Estimated by a model fitted to DFT

ML-predicted DFT-HSE06 gives the complex formed by a native O interstitial and vanadium in an interstitial position in sapphire (Al2O3) a binding energy (positive if they attract) (between neutral defects) of 4.87 eV.